ML estimates for possibly hypothetical materials (not first-principles results)

When hexagonal LaZn5(0001)/monoclinic zinc tungstate (010) is calculated with ML-r²SCAN+rVV10 (remark: this method failed a lab check), the interface separation energy is 1.09 J/m^2.

We ran ML-r²SCAN+rVV10 on cubic hafnium nitride (100)/trigonal lanthanum oxide (0001) (remark: this method failed a lab check) and found that its interface separation energy is 1.53 J/m^2.

When cubic strontium fluoride (110)/cubic silicon(110), coincidence cell 3 is calculated with ML-r²SCAN+rVV10 (remark: this method failed a lab check), the interface separation energy is 0.78 J/m^2.

When Pn-3m SiC2N4(110) on Im-3m W(110), fit 2 is calculated with ML-r²SCAN+rVV10 (remark: this method failed a lab check), the interface separation energy is 1.57 J/m^2.

We ran ML-r²SCAN+rVV10 on tetragonal TaRu(110)/silicon carbide (110) [F-43m] (remark: this method failed a lab check) and found that its interface separation energy is 4.40 J/m^2.

When R-3m NaRhO2(10-14) on Pcca BiGaO3(100) is calculated with ML-r²SCAN+rVV10 (remark: this method failed a lab check), the interface separation energy is 1.40 J/m^2.

We ran ML-r²SCAN+rVV10 on P42/nmc ZrO2(101) on P-3m1 Er2O2Se(01-11) (remark: this method failed a lab check) and found that its interface separation energy is 1.87 J/m^2.

When I-42d CuAlTe2(001) on P63/mmc MnTe(0001) is calculated with ML-r²SCAN+rVV10 (remark: this method failed a lab check), the interface separation energy is 0.69 J/m^2.

We ran ML-r²SCAN+rVV10 on trigonal CaZn2As2(0001)/orthorhombic dicalcium stannide (100) (remark: this method failed a lab check) and found that its interface separation energy is 1.23 J/m^2.

When trigonal Co2AlSi2(0001)/orthorhombic yttrium orthoferrite (001) is calculated with ML-r²SCAN+rVV10 (remark: this method failed a lab check), the interface separation energy is 2.14 J/m^2.

When tetragonal Hf2Ge(101)/orthorhombic iron diselenide (010) is calculated with ML-r²SCAN+rVV10 (remark: this method failed a lab check), the interface separation energy is 2.46 J/m^2.

When rhombohedral arsenic(0001)/cubic vanadium(100) is calculated with ML-r²SCAN+rVV10 (remark: this method failed a lab check), the interface separation energy is 3.20 J/m^2.

We ran ML-r²SCAN+rVV10 on cubic aluminum(111)/cubic barium telluride (100) (remark: this method failed a lab check) and found that its interface separation energy is 0.55 J/m^2.

We ran ML-r²SCAN+rVV10 on tetragonal dizirconium silicide (101)/rhombohedral barium hexafluorosilicate (10-10) (remark: this method failed a lab check) and found that its interface separation energy is 0.58 J/m^2.

When cubic praseodymium nitride (100)/tetragonal tin(100) is calculated with ML-r²SCAN+rVV10 (remark: this method failed a lab check), the interface separation energy is 1.05 J/m^2.

We ran ML-r²SCAN+rVV10 on hexagonal praseodymium(0001)/cubic zinc chromite (100) (remark: this method failed a lab check) and found that its interface separation energy is 3.67 J/m^2.

We ran ML-r²SCAN+rVV10 on orthorhombic Hf3AlN(001)/tetragonal tin monoxide (001) (remark: this method failed a lab check) and found that its interface separation energy is 1.20 J/m^2.

When tetragonal mercuric iodide (001)/rhombohedral NaInSe2(10-11), coincidence cell 2 is calculated with ML-r²SCAN+rVV10 (remark: this method failed a lab check), the interface separation energy is 0.19 J/m^2.

We ran ML-r²SCAN+rVV10 on tetragonal copper aluminum disulfide (101)/silica(100) [P41212] (remark: this method failed a lab check) and found that its interface separation energy is 2.05 J/m^2.

When tetragonal Ta2Ni(110)/monoclinic lanthanum vanadate (010) is calculated with ML-r²SCAN+rVV10 (remark: this method failed a lab check), the interface separation energy is 2.30 J/m^2.

When Fm-3m YP(100) on F-43m BN(110) is calculated with ML-r²SCAN+rVV10 (remark: this method failed a lab check), the interface separation energy is 0.53 J/m^2.

We ran ML-r²SCAN+rVV10 on cubic zinc sulfide (100)/hexagonal beryllium oxide (10-10), coincidence cell 3 (remark: this method failed a lab check) and found that its interface separation energy is 0.61 J/m^2.

We ran ML-r²SCAN+rVV10 on monoclinic niobium ditelluride (20-1)/tetragonal magnesium tantalate (101) (remark: this method failed a lab check) and found that its interface separation energy is 0.33 J/m^2.

We ran ML-r²SCAN+rVV10 on orthorhombic yttrium borate (100)/RbPrO2(0001) [R-3m] (remark: this method failed a lab check) and found that its interface separation energy is 0.38 J/m^2.

We ran ML-r²SCAN+rVV10 on cubic calcium fluoride (111)/monoclinic bismuth diselenide (100) (remark: this method failed a lab check) and found that its interface separation energy is 0.34 J/m^2.

We ran ML-r²SCAN+rVV10 on indium monoselenide (0001) [P63/mmc]/rhombohedral PdCoO2(01-12) (remark: this method failed a lab check) and found that its interface separation energy is 0.48 J/m^2.

We ran ML-r²SCAN+rVV10 on cubic Ca3BiN(100)/tetragonal HgCdTe2(100) [zincblende (110)] (remark: this method failed a lab check) and found that its interface separation energy is 1.04 J/m^2.

We ran ML-r²SCAN+rVV10 on tetragonal lanthanum oxytelluride (101)/cubic magnesium oxide (100) (remark: this method failed a lab check) and found that its interface separation energy is 0.57 J/m^2.

When R-3c Ba3W2O9(11-23) on Pm-3m Rb3AuO(110) is calculated with ML-r²SCAN+rVV10 (remark: this method failed a lab check), the interface separation energy is 0.66 J/m^2.

We ran ML-r²SCAN+rVV10 on orthorhombic Pb2OClF(001)/orthorhombic RuAl2(111) (remark: this method failed a lab check) and found that its interface separation energy is 1.07 J/m^2.

When P6/mmm ZrB2(10-11) on Pmmn CuTe(001) is calculated with ML-r²SCAN+rVV10 (remark: this method failed a lab check), the interface separation energy is 0.96 J/m^2.

When monoclinic lutetium niobate (010)/tetragonal Sr2ZnN2(110) is calculated with ML-r²SCAN+rVV10 (remark: this method failed a lab check), the interface separation energy is 1.05 J/m^2.